Surrogate-model predictions

rutile GeO2, interstitial N [+3]; ML-r2SCAN; migration barrier: 1.19 eV
Ti, P_Ti + V_Ti complex, hcp; ML-estimated r2SCAN; migration barrier: 1.18 eV